Approximate values: calculated results with some random noise added.

Checked the approximate HSE binding energy (positive if they attract) (between neutral defects) for Ta on Zr's site next to a vacancy of Zr in monoclinic ZrO2 (P21/c) (remark: the host may rearrange around Ta_Zr–v_Zr(0); the host may rearrange around v_Zr(0); v_Zr can rearrange into a lower defect) and got 3.30 eV.
The approximate HSE result for the binding energy (positive if they attract) (between neutral defects) of Be on Ga's site next to interstitial H in zinc-blende GaSb (F-43m) is about 0.8 eV.
Evaluating the binding energy (positive if they attract) (between neutral defects) for a pair made of a fluorine-for-oxygen substitution and a lanthanum-for-zirconium substitution in zirconium(IV) silicate (I4$_{1}$/amd) with approximate HSE gives about 5.8 eV.
Estimated binding energy (positive if they attract) (between neutral defects) for a pair made of an aluminum-for-hafnium substitution and a magnesium-for-hafnium substitution in ferroelectric orthorhombic hafnium(IV) oxide (remark: the host may rearrange around Al_Hf–Mg_Hf(0); the host may rearrange around Mg_Hf(0)) (approximate HSE): 1.32 eV.
